A neutral Cu vacancy in Ca<sub>3</sub>Cu<sub>2</sub>O<sub>5</sub> in Immm (Cu-rich growth conditions) was studied in ML-r²SCAN, where its formation energy equals 1.77 eV.
Within ML-r2SCAN with HSE06 band edges, substitutional Cu on the Sn site in HfSnO<sub>4</sub> in I4<sub>1</sub>md (Δμ at the growth limit of lowest defect ΔH<sub>f</sub>) (remark: further charges may be stable) is found to have a midgap formation energy of 1.81 eV.
a (0001)-oriented MnInReO<sub>7</sub> surface in P-3 was studied in ML-r²SCAN, where its valence band maximum below the vacuum level equals 8.46 eV.
ZrCu<sub>4</sub>Al<sub>2</sub> in P2<sub>1</sub>/m was studied in ML-r²SCAN, where its plasma energy ħω_p equals 3.68 eV.